Values estimated by a neural network for known or invented materials

Formula  Space group  System  Theory  Remark  Result
R-3m RbLaSe2(0001) on Fm-3m MgO(100)  -  -  ML-r²SCAN+rVV10 with HSE06 band edges  -  Ev(RbLaSe2) - Ev(MgO) 3.86 eV
crystalline ScZrN2 on amorphous ZrO2 with 4.5 O/nm² between them  -  -  ML-r²SCAN  a learned potential made the glass; this method failed a lab check  EWF 4.03 eV
orthorhombic dicalcium stannide  -  -  ML-r²SCAN+rVV10  -  Tr(κL)/3 of the isotopically pure material at 300 K (BTE, r2SCAN functional) 1.68 W/mK
cubic copper (Cu)  Fd-3m  Zr as a dilute alloying solute  ML-r²SCAN  -  solution energy relative to the elemental solute 0.70 eV